Calculated results with some random noise added

c-Si, N on a lattice site adjacent to Sn on a lattice site / approximate HSE06 / association energy (energy cost of separating the pair) for Fermi energy at mid-gap 0.18 eV
2H-AlN, Y substitutional on Al adjacent to H in an interstitial position / approximate HSE06 / association energy (energy cost of separating the pair) for neutral defects -0.39 eV
β-Ga2O3 (C2/m), Cl substitutional on O adjacent to a Si substitutional on Ga / approximate HSE06 / association energy (energy cost of separating the pair) for Cl_O (q = +1) + Si_Ga (q = +1) → (Cl_O-Si_Ga) (q = +2) -1.1 eV
HfO2 (Pca2_1), Mg substitutional on Hf adjacent to a Ta substitutional on Hf / approximate HSE06 (remark: some electrons of Mg_Hf–Ta_Hf(-6) may be the host's own; Mg_Hf–Ta_Hf(-6) may not be converged; some electrons of Ta_Hf(-4) may be the host's own) / association energy (energy cost of separating the pair) for Mg_Hf (q = -2) + Ta_Hf (q = -4) → (Mg_Hf-Ta_Hf) (q = -6) -0.73 eV
4H-SiC (P63mc), B on Si's site next to S on C's site / approximate HSE06 / association energy (energy cost of separating the pair) for B_Si (q = -1) + S_C (q = +2) → (B_Si-S_C) (q = +1) 1.98 eV
bixbyite In2O3 (Ia-3), Al on In's site next to N on O's site / approximate HSE06 / association energy (energy cost of separating the pair) for Al_In (q = 0) + N_O (q = +2) → (Al_In-N_O) (q = +2) 0.97 eV
zinc-blende AsGa, Be substitutional on Ga adjacent to a S substitutional on As / approximate HSE06 / association energy (energy cost of separating the pair) for Be_Ga (q = -1) + S_As (q = +1) → (Be_Ga-S_As) (q = 0) 0.31 eV
diamond-cubic Ge (Fd-3m), Al on a lattice site adjacent to In on a lattice site / approximate HSE06 / association energy (energy cost of separating the pair) for Al_Ge (q = -1) + In_Ge (q = -1) + h⁺ → (Al_Ge-In_Ge) (q = -1) -0.62 eV
C (Fd-3m), Al on a lattice site adjacent to a native C interstitial / approximate HSE06 (remark: the host may rearrange around Al_C–C_i(-3)) / association energy (energy cost of separating the pair) for Al_C (q = -1) + C_i (q = -2) → (Al_C-C_i) (q = -3) 2.13 eV
HfO4Zr (Pc), Al substitutional on Zr adjacent to a La substitutional on Zr, an ordered alloy / approximate HSE06 (remark: the host may rearrange around Al_Zr–La_Zr(0); the host may rearrange around Al_Zr(+1); the host may rearrange around La_Zr(+2)) / association energy (energy cost of separating the pair) for Fermi level at the host's own trapped hole's level 1.1 eV
wurtzite GaN (P6_3mc), C substitutional on N adjacent to a Si substitutional on Ga / approximate HSE06 / association energy (energy cost of separating the pair) for Fermi energy at the conduction band edge 0.58 eV
α-quartz SiO2 (P3221), C on Si's site next to a vacancy of Si / approximate HSE06 (remark: C_Si–v_Si(-3) may not be converged; C_Si–v_Si can rearrange into a lower defect; v_Si(-3) may not be converged) / association energy (energy cost of separating the pair) for C_Si (q = 0) + V_Si (q = -3) → (C_Si-V_Si) (q = -3) 0.97 eV